Estimates, from a fitted model

For each compound: ML-estimated fundamental band gap [electron volts]; ML-estimated formation enthalpy [eV/atom]
AgS3ScSr = 2.31, -1.76
Mn0.12TePb0.88 = 0.42, -0.37
CaO6SnTe = 3.97, -2.05
CsSn0.7Ge0.3Br3 = 1.90, -1.35
CrCu2GaSe4 [I-42d] = 1.22, -0.53
Br3CrRb [C2/m] = 2.12, -1.47
GeSe0.95S0.05 = 1.21, -0.28
Co5S8Tl = 0.53, -0.51
BaFe2S2.26Se0.236O0.354 = 0.48, -1.29
CdAsS3 [C2/m] = 2.36, -0.37
Cs2SnBr0.46Cl5.54 = 4.24, -1.78
ZnIn2S2.2Te1.8 = 1.93, -0.66
Ag6Fe3S2Se12Sn5 = 0.84, -0.36
Ce0.1La0.9H0.92I2 = 2.75, -1.56
YPdAs0.5Bi0.5 [F-43m] = 0.17, -1.14
Cu3In2S5Y = 1.59, -0.88
CuH2C3S = 2.07, 0.15
HgAg3.88Cu0.12Ge2S7 = 1.71, -0.29
As2Cu2GeSe6 = 1.28, -0.23
RbZn0.01Ni0.99Cl3 = 3.38, -1.57
Ag2AsRbS4 = 2.43, -0.45
GaAs0.89Bi0.11 = 0.76, -0.36
Lu0.5Gd0.5Bi2BrO4 = 2.35, -2.12
RbGe5AlO12 = 4.94, -2.19